Surrogate-model predictions

[ML-estimated r²SCAN+rVV10] P63/mmc SrIn2P2(0001) on P-3m1 MgCl2(0001): work of separation = 0.18 J/m²
[ML-estimated r²SCAN+rVV10] Pm-3m RuAl(111) on Pnnm Zr2Se(010): work of separation = 4.3 J/m²
[ML-estimated r²SCAN+rVV10] film of C2/m NbAs₂(20-1) on Ccce AuSn₄(010): work of separation = 1.04 J/m²
[ML-estimated r²SCAN+rVV10] P63/mmc Zr(10-10) on Cmcm Al2TiO5(010) (remark: this method failed a lab check: work of separation): work of separation = 2.31 J/m²
[ML-estimated r²SCAN+rVV10] film of R32 Ni₃S₂(10-11) on P2₁/c Ag₂SiS₃(001) (remark: this method failed a lab check: work of separation): work of separation = 0.59 J/m²
[ML-estimated r²SCAN+rVV10] Au(001)/NiSi(210) interface (remark: this method has passed no lab check, and failed one on pairs that react): work of separation = 2.69 J/m²
[ML-estimated r²SCAN+rVV10] film of Pm-3m VIr₃(100) on Fm-3m CoSi₂(111): work of separation = 4.77 J/m²
[ML-estimated r²SCAN+rVV10] film of R-3m RbTbSe₂(0001) on R-3m Sb₂Te₃(0001): work of separation = 0.29 J/m²
[ML-estimated r²SCAN+rVV10] film of Immm Na₂PtO₂(010) on Fm-3m HgF₂(110): work of separation = 1.71 J/m²
[ML-estimated r²SCAN+rVV10] film of Fm-3m Pt(110) on Fdd2 Au₂O₃(110) (remark: this method failed a lab check: work of separation): work of separation = 3.33 J/m²
[ML-estimated r²SCAN+rVV10] film of P4/mbm Hf₃Ge₂(110) on P-6m2 MoP(10-11): work of separation = 3.65 J/m²
[ML-estimated r²SCAN+rVV10] film of C2/m CuAl(10-1) on Fm-3m Al(111): work of separation = 2.06 J/m²